Estimates, from a fitted model

# ML-estimated lattice constant a [Å]; ML-estimated thermal conductivity κ [W/(m K)]; ML-estimated bulk modulus [gigapascals]; ML-estimated highest zone-center phonon frequency [cm⁻¹]; ML-estimated point of fusion [K]
AgCrTeS4 (Fd-3m), 11.0 0.8 47.4 410 902
AgBrIn2S3 (F-43m), 9.3 0.8 44.2 342 1038
CsLuF6 (R-3), 7.4 1.3 20.7 560 699
Cu3S4Sn0.6Y0.4 (I-42m), 6.5 1.6 72 365 1166
LiMnEuO3 (P-6), 6.23 3.3 113 576 1626
Zr4Pt7P6 (Im-3m), 7.1 3.4 194 389 1695
Ba8Al16C30 (Pm-3n), 5.06 7.7 112 1121 1839
CrMn6GaGe5 (P6/mmm), 5.13 3.2 118 331 1271
MnNb2Si (Fm-3m), 6.8 16 196 393 2151
Ba3Ga2O5F2 (I4/mmm), 4.29 2.1 95 682 1652
Cs2LiAuCl6 (I4/mmm), 8.2 0.63 15.9 367 648
Mg0.1Zn0.9Se (F-43m), 6.14 5.3 63 288 1608
CaNiAsF (P4/nmm), 3.89 4.5 78 342 1366
Mn3Mo (Pm-3m), 4.40 13 152 280 1665
YbRh1.8Pd0.2Si2 (I4/mmm), 4.27 21 173 427 1907
EuAl3.88Sb0.12 (I4/mmm), 5.50 14 59 343 1313
Na2Sn2O3 (R-3m), 5.88 2.2 30.9 630 1005
Ce2TbIn (Fm-3m), 6.17 4.2 41.7 137 1295
Zn2Hg2SF6 (Fd-3m), 9.6 0.8 72 547 919
IrCCl2O (P4_2/m), 9.6 2.5 16.0 1746 580
Sr3P2S7 (P6_3), 9.9 1.2 39.3 593 1320
Ba3Be0.08Nb2Zn0.92O9 (P-3m1), 5.75 2.0 139 813 1950
Mg3.1Zn0.8Ni1.91Sn4.19 (P63/mmc), 6.4 28 68 285 959
Hf3Ru2Sn3 (P6_3/mcm), 8.1 5.4 137 232 1891